Machine-learning estimates, not calculations

beta-Si3N4 in P63/m, Y on Si's site next to interstitial O | ML-estimated HSE | pairing energy (isolated defects minus complex) for Y_Si^0 + O_i^0 ⇌ (Y_Si-O_i)^0: 1.24 eV
wurtzite ZnO in P63mc, Li on Zn's site next to Y on Zn's site | ML-predicted HSE | pairing energy (isolated defects minus complex) for Li_Zn^-1 + Y_Zn^+1 ⇌ (Li_Zn-Y_Zn)^0: 0.62 eV
monoclinic O2Zr in #14, B at the Zr position next to F at the O position | surrogate HSE | pairing energy (isolated defects minus complex) for Fermi level at the host's own trapped hole's level: 0.12 eV
w-AlN, Li at the Al position next to Mn at the Al position | surrogate HSE | pairing energy (isolated defects minus complex) for Li_Al^-2 + Mn_Al^-1 ⇌ (Li_Al-Mn_Al)^-3: -1.06 eV
quartz (O2Si) in #154, interstitial Na atom next to a native O interstitial | ML-predicted HSE | pairing energy (isolated defects minus complex) for neutral pair from neutral constituents: 4.86 eV
zinc-blende AlAs in F-43m, Ti on Al's site next to interstitial Al | estimated HSE | pairing energy (isolated defects minus complex) for Ti_Al^+1 + Al_i^+2 ⇌ (Ti_Al-Al_i)^+3: 0.25 eV
cubic BAs in F-43m, N on As's site next to Sn on B's site | surrogate HSE | pairing energy (isolated defects minus complex) for neutral pair from neutral constituents: 1.68 eV
zinc-blende SiGe in F-43m, Be on Si's site next to Sn on Ge's site, an ordered alloy | ML-estimated HSE | pairing energy (isolated defects minus complex) for EF = Ev + Eg/2: 0.03 eV
diamond cubic Si, interstitial Co atom next to an interstitial Cu atom | ML-estimated HSE | pairing energy (isolated defects minus complex) for neutral pair from neutral constituents: 0.64 eV
zinc-blende GaAs in F-43m, Na on Ga's site next to Te on As's site | ML-predicted HSE | pairing energy (isolated defects minus complex) for Na_Ga^-1 + Te_As^+1 ⇌ (Na_Ga-Te_As)^0: 0.67 eV
CuAu-I ordered As2GaIn, Zr at the In position next to an interstitial F atom, an ordered alloy | ML-estimated HSE | pairing energy (isolated defects minus complex) for neutral pair from neutral constituents: 1.16 eV
4H-SiC in P63mc, Co on C's site next to interstitial F | ML-estimated HSE | pairing energy (isolated defects minus complex) for Co_C^0 + F_i^-1 ⇌ (Co_C-F_i)^-1: 0.91 eV
ZB InP, Ag at the In position next to Cd at the In position | ML-HSE | pairing energy (isolated defects minus complex) for neutral pair from neutral constituents: 0.28 eV
2H-Se2W in #194, Be at the W position next to Nb at the W position | ML-HSE | pairing energy (isolated defects minus complex) for Be_W^0 + Nb_W^-1 + h⁺ ⇌ (Be_W-Nb_W)^0: 0.5 eV
wurtzite GaN, Hf at the Ga position next to Y at the Ga position | ML-HSE | pairing energy (isolated defects minus complex) for n-type limit, EF = Ec: 0.07 eV
theta-Al2O3, Ge at the Al position next to an Al vacancy | ML-predicted HSE | pairing energy (isolated defects minus complex) for EF = Ev + Eg/2: 1.58 eV
monoclinic GaInO4Zn in #10, Fe at the In position next to Mn at the Zn position, an ordered alloy | ML-estimated HSE | pairing energy (isolated defects minus complex) for Fe_In^0 + Mn_Zn^+1 ⇌ (Fe_In-Mn_Zn)^+1: 0.1 eV
romarchite (OSn), C at the Sn position next to Hf at the Sn position | ML-predicted HSE | pairing energy (isolated defects minus complex) for C_Sn^0 + Hf_Sn^0 ⇌ (C_Sn-Hf_Sn)^0: 0.27 eV
orthorhombic N2OSi2 in #36, Mg at the Si position next to an interstitial H atom | ML-estimated HSE | pairing energy (isolated defects minus complex) for Mg_Si^-1 + H_i^+1 ⇌ (Mg_Si-H_i)^0: 1.85 eV
diamond-cubic Ge, substitutional N next to an interstitial F atom | surrogate HSE | pairing energy (isolated defects minus complex) for n-type limit, EF = Ec: 0.31 eV
monoclinic HfO2 in P21/c, Cd on Hf's site next to interstitial C | surrogate HSE | pairing energy (isolated defects minus complex) for Cd_Hf^-2 + C_i^+1 ⇌ (Cd_Hf-C_i)^-1: 1.29 eV
HfZrO4 in Pc, Ge on Hf's site next to La on Zr's site, an ordered alloy | ML-predicted HSE | pairing energy (isolated defects minus complex) for EF = Ev + Eg/2: 0.44 eV
tetragonal SrTiO3 in I4/mcm, Se on O's site next to a vacancy of Ti | ML-estimated HSE | pairing energy (isolated defects minus complex) for Se_O^+2 + V_Ti^-4 ⇌ (Se_O-V_Ti)^-2: 2.04 eV
fluorite CeO2, Fe at the Ce position next to Ni at the Ce position | ML-HSE | pairing energy (isolated defects minus complex) for neutral pair from neutral constituents: 0.51 eV